Surrogate-model predictions

Crystal, Theory, Remark, Ideal work of separation [J m-2]
DyH2(110) [Fm-3m] on top of SrIn2P2(0001) [P63/mmc], ML-r2SCAN+rVV10, this method failed a lab check: work of separation, 1.4
ScRh3(100) [Pm-3m] on top of MgSc2S4(100) [Fd-3m], ML-r2SCAN+rVV10, this method failed a lab check: work of separation, 2.3
Ba3SnO(100) [Pm-3m] on top of YAg(100) [Pm-3m], ML-r2SCAN+rVV10, -, 1.5
MoS2(0001) [P63/mmc] on top of AlN(11-20) [P63mc], ML-r2SCAN+rVV10, -, 0.4
NiGe(101) [Pnma] on top of Zn3Mo2O9(001) [P21/m], ML-r2SCAN+rVV10, this method failed a lab check: work of separation, 1.2
BaCu2O2(001) [I41/amd] on top of K2MgH4(001) [I4/mmm], ML-r2SCAN+rVV10, -, 1.2
TmTl(100) [Pm-3m] on top of ZnCr2O4(100) [Fd-3m], ML-r2SCAN+rVV10, this method failed a lab check: work of separation, 4.3
AcH2(110) [Fm-3m] on top of WSe2(0001) [P63/mmc], ML-r2SCAN+rVV10, this method failed a lab check: work of separation, 0.9
NbPd3(112) [I4/mmm] on top of HfS3(001) [P21/m], ML-r2SCAN+rVV10, this method failed a lab check: work of separation, 1.4
NaI(110) [Fm-3m] on top of LaScO3(001) [Pnma], ML-r2SCAN+rVV10, -, 0.5
NbTe4(100) [P4/mcc] on top of Y2Ge2O7(001) [P43212], ML-r2SCAN+rVV10, this method failed a lab check: work of separation, 0.5
ZrO2(001) [P42/nmc] on top of AgBr(100) [Fm-3m], ML-r2SCAN+rVV10, -, 0.4
I41md NbAs(001) on P42/n Hf3Ge(100), ML-r2SCAN+rVV10, -, 4.1
I4/mmm MoSi2(101) on R-3m KErTe2(10-14), ML-r2SCAN+rVV10, this method failed a lab check: work of separation, 1
Im-3m Na(110) on P-62m SrP(10-10), ML-r2SCAN+rVV10, this method failed a lab check: work of separation, 0.8
CoAl(110)/PtCoO2(01−12) (delafossite type) interface, ML-r2SCAN+rVV10, "this method has passed no lab check, and failed one on pairs that react", 2.9
SiO2(100) [P43212] on top of TlAgTe(001) [Pnma], ML-r2SCAN+rVV10, -, 1.9
Th2N2Te(101) [I4/mmm] on top of RbDyS2(0001) [R-3m], ML-r2SCAN+rVV10, -, 0.8
P42/mnm Ti2N(110) on P4/nmm InBi(001), ML-r2SCAN+rVV10, -, 2.6
PtGe2(110) [Pnnm] on top of Ni3Sn4(001) [C2/m], ML-r2SCAN+rVV10, -, 1.7
Fm-3m LuS(100) on Pm-3m PdCu3(111), ML-r2SCAN+rVV10, -, 2.2
TiAl(001) [P4/mmm] on top of HfSi(001) [Pnma], ML-r2SCAN+rVV10, -, 3.5
Li3P(0001) [P63/mmc] on top of CaAgAs(10-10) [P-62m], ML-r2SCAN+rVV10, -, 1.4
Cu3Sn(001) [Pmmn] on top of SrZn2As2(10-11) [P-3m1], ML-r2SCAN+rVV10, this method failed a lab check: work of separation, 0.8
NdPt2(111) [Fd-3m] on top of TiAl(001) [P4/mmm], ML-r2SCAN+rVV10, -, 3.9
R3m GeTe(11-20) on Pnma TcP3(100), ML-r2SCAN+rVV10, -, 0.9
Pd20Te7(01-12) [R-3] on top of Rb2Se(110) [Fm-3m], ML-r2SCAN+rVV10, this method failed a lab check: work of separation, 0.9
Im-3m W(111) on Pnma Ru2Si(001), ML-r2SCAN+rVV10, -, 5.6
I4/mmm TaNi2(001) on P4/nmm CaHBr(001), ML-r2SCAN+rVV10, this method failed a lab check: work of separation, 0.4
TaC(100) [Fm-3m] on top of Bi2O2Se(101) [I4/mmm], ML-r2SCAN+rVV10, this method failed a lab check: work of separation, 1
Ti2AlN(0001) [P63/mmc] on top of ScB12(111) [Fm-3m], ML-r2SCAN+rVV10, -, 8.5
Cu(111) [Fm-3m] on top of GaBO3(10-11) [R-3c], ML-r2SCAN+rVV10, this method failed a lab check: work of separation, 1